Machine-learning estimates, not calculations

Formula  Space group  System  Functional  Remark  Result
alpha-GaN  -  complex formed by a N-site vacancy and Hf incorporated on the Ga sublattice  estimated HSE06  shallow levels aren't counted  transition level ε(+/2+) measured down from the CBM 1.06 eV
o-HfO₂  #29  complex formed by a Hf-site vacancy and Mo incorporated on the Hf sublattice  ML-HSE06  shallow levels aren't counted  transition level ε(+/2+) measured from the VBM 1 eV
diamond cubic Si  Fd-3m  interstitial Cu next to interstitial O  ML-HSE06  -  E_b (positive if bound) for (Cuᵢ-Oᵢ)⁰ from Cuᵢ⁰ + Oᵢ⁰ 0.24 eV
α-quartz SiO₂  #154  complex formed by N incorporated on the O sublattice and Ag incorporated on the Si sublattice  ML-estimated HSE06  shallow levels aren't counted  transition level ε(+/2+) measured from the VBM 0.72 eV
A-La₂O₃  -  complex formed by Zn incorporated on the La sublattice and Hf incorporated on the La sublattice  surrogate HSE06  -  E_b (positive if bound) for (Hf_{La}-Zn_{La})²⁻ from Hf_{La}⁺ + Zn_{La}³⁻ 0.7 eV
3C-SiC  -  Si-vacancy-assisted migration of Si-site Fe, q = -2  surrogate r2SCAN  -  migration barrier 4 eV
β-Si3N4  P63/m  Nb on Si's site next to Si on N's site  ML-predicted HSE06  -  E_b (positive if bound) for (Nb_{Si}-Si_{N})³⁺ from Nb_{Si}⁺ + Si_{N}²⁺ 0.74 eV
Cu2O  Pn-3m  Ti migration by the interstitial mechanism, cuprite, charge +4  ML-HSE06  -  migration barrier 0.9 eV
2H-WS2  P63/mmc  Li on W's site next to Si on W's site  ML-predicted HSE06  -  E_b (positive if bound) for neutral defects 0.95 eV
2H-MoS₂  -  complex formed by C incorporated on the S sublattice and B incorporated on the Mo sublattice  surrogate HSE06  -  E_b (positive if bound) for (B_{Mo}-C_{S})³⁻ from B_{Mo}²⁻ + C_{S}⁻ -0.1 eV
ordered crystalline InGaZnO₄  -  diffusion of interstitial P, q = +1  estimated r2SCAN  -  migration barrier 1.13 eV
zinc-blende InP  -  complex formed by an interstitial H atom and F incorporated on the P sublattice  ML-HSE06  shallow levels aren't counted  transition level ε(+/3+) measured from the VBM 0.25 eV
zinc-blende ZnSe  -  diffusion of interstitial Sb, q = +2  estimated r2SCAN  -  migration barrier 0.82 eV
HfSiO4  I41/amd  W migration by the interstitial mechanism, zircon-type, charge +4  ML-predicted r2SCAN  -  migration barrier 1.3 eV
sapphire (Al₂O₃)  -  complex formed by Sb incorporated on the Al sublattice and Cd incorporated on the Al sublattice  ML-estimated HSE06  -  E_b (positive if bound) for (Cd_{Al}-Sb_{Al})²⁺ from Cd_{Al}⁰ + Sb_{Al}²⁺ 0.22 eV
tetragonal ZrO₂  -  O-vacancy-assisted migration of O-site Se, q = +2  ML-predicted r2SCAN  -  migration barrier 1.87 eV
HfZrO₄  #7  complex formed by an interstitial Cr atom and La incorporated on the Zr sublattice, an ordered alloy  ML-predicted HSE06  -  E_b (positive if bound) for (La_{Zr}-Crᵢ)²⁻ from La_{Zr}⁻ + Crᵢ⁻ 0.19 eV
2H-AlN  -  complex formed by Sn incorporated on the Al sublattice and Ag incorporated on the Al sublattice  estimated HSE06  -  E_b (positive if bound) for neutral defects 4.16 eV
monoclinic Ga₂O₃  -  complex formed by Mo incorporated on the Ga sublattice and Mo incorporated on the Ga sublattice  ML-HSE06  -  E_b (positive if bound) for (Mo_{Ga}-Mo_{Ga})⁰ from Mo_{Ga}⁰ + Mo_{Ga}⁰ 0.19 eV
ZB GaAs  -  complex formed by Sc incorporated on the Ga sublattice and F incorporated on the As sublattice  ML-HSE06  shallow levels aren't counted  transition level ε(2−/0) measured down from the CBM 0.1 eV
cubic Sc₂O₃  -  complex formed by Ta incorporated on the Sc sublattice and Be incorporated on the Sc sublattice  ML-predicted HSE06  -  E_b (positive if bound) for (Be_{Sc}-Ta_{Sc})⁰ from Be_{Sc}⁻ + Ta_{Sc}⁺ 0.57 eV
zinc-blende GaP  -  Ga-vacancy-assisted migration of Ga-site Li, q = -5  estimated r2SCAN  -  migration barrier 1.82 eV
rutile GeO₂  -  complex formed by an O-site vacancy and K incorporated on the Ge sublattice  ML-HSE06  -  E_b (positive if bound) for (K_{Ge}-V_{O})³⁺ from K_{Ge}⁺ + V_{O}²⁺ 1.41 eV
rutile TiO₂  #136  complex formed by Li incorporated on the Ti sublattice and Ba incorporated on the Ti sublattice  ML-HSE06  -  E_b (positive if bound) for (Ba_{Ti}-Li_{Ti})⁻ from Ba_{Ti}⁰ + Li_{Ti}⁻ 1.34 eV